Machine-learning estimates for known or invented materials (not first-principles results)

Calculations on Chevrel-phase KMo6S8 with ML-r2SCAN yield a plasma frequency of 1.35 eV.